| Crystal | Space group | System | Theory | Remark | Result |
|---|---|---|---|---|---|
| AlN | F-43m | Ge on Al's site, in the growth that favours it most | ML-r2SCAN with HSE06 band edges | further charges may be stable | energy of defect formation with the Fermi level at the gap centre 0.21 eV |
| TcKO4 | I41/a, tetragonal | vanadium-for-technetium substitution, in the growth that favours it most | ML-r2SCAN with HSE06 band edges | further charges may be stable | energy of defect formation with the Fermi level at the gap centre 2.98 eV |
| ScSbSe3 | R3m, rhombohedral | sodium interstitial | an ML model of the study of a defect (r2SCAN+rVV10, against HSE06's band edges) | further charges may be stable | ΔE_f of the defect at midgap under optimal growth conditions for its formation 1.29 eV |
| BiSn2O4 | P1, triclinic | bismuth vacancy, in the growth that favours it most | ML-r2SCAN with HSE06 band edges | further charges may be stable | energy of defect formation with the Fermi level at the gap centre 1.02 eV |